Properties predicted by machine learning for known or invented materials

Within ML-HSE06, Ba6Sr4V6O25 (space group P3) is found to have a predicted VBM–CBM gap of 4.2 eV.
Within ML-HSE06, TmTa5B12 (space group Pmmm) (remark: 4f levels left out) is found to have a predicted VBM–CBM gap of 0.0 eV.
Within ML-HSE06, TaMnVO6 (space group P4/n) is found to have a predicted VBM–CBM gap of 2.2 eV.
F8H14N2O5 (space group Cc) was studied in ML-HSE06, where its predicted VBM–CBM gap equals 7.1 eV.
Within ML-HSE06, Ba6SrI14 (space group R-3) is found to have a predicted VBM–CBM gap of 4.6 eV.
Tb9Sb6TeO2 (space group Cmmm) was studied in ML-HSE06 (remark: 4f levels left out), where its predicted VBM–CBM gap equals 0.0 eV.
Ta4Ti6Nb2O27 (space group C2) was studied in ML-HSE06, where its predicted VBM–CBM gap equals 3.8 eV.
Within ML-HSE06, Mn3O2Te (space group Ibam) is found to have a predicted VBM–CBM gap of 1.6 eV.
Within ML-HSE06, LaTeF (space group P4/nmm) is found to have a predicted VBM–CBM gap of 1.3 eV.
C12H15NOS (space group P-1) was studied in ML-HSE06, where its predicted VBM–CBM gap equals 4.1 eV.
Within ML-HSEsol, K5Cd3HgTe3Se4 (space group P-1) is found to have a predicted VBM–CBM gap of 1.1 eV.
FrRb4F5 (space group C2/m) was studied in ML-HSE06, where its predicted VBM–CBM gap equals 7.1 eV.